Estimated by a model fitted to DFT

When W_i with charge +2 in rhombohedral LiTaO3 is calculated with surrogate HSE06, the kinetic barrier to long-range diffusion is 2.36 eV.
We ran estimated r2SCAN on Sn_i [+4] in tetragonal ZrO2 and found that its rate-limiting migration barrier is 2.51 eV.
We ran ML-r2SCAN on Ge interstitial with charge +2 in α-Al2O3 and found that its activation energy for migration is 2.52 eV.
We ran ML-HSE06 on Ta_Si–V_Si pair in charge state 0 in 4H-SiC and found that its migration enthalpy is 5.39 eV.
We ran surrogate r2SCAN on the Ba_Zn–V_Zn complex [-2] in ZnO (wurtzite) and found that its migration energy is 1.65 eV.
We ran ML-estimated HSE06 on Ta interstitial in the 0 charge state in bulk 2H-WSe2 and found that its kinetic barrier to long-range diffusion is 1.77 eV.
We ran surrogate r2SCAN on mobile interstitial Pd, q = +4 in monoclinic HfO2 and found that its migration barrier is 3.56 eV.
When interstitial Br diffusion in BN (F-43m) (zinc-blende, charge +1) is calculated with estimated r2SCAN, the energy barrier for diffusion (excluding formation) is 2.85 eV.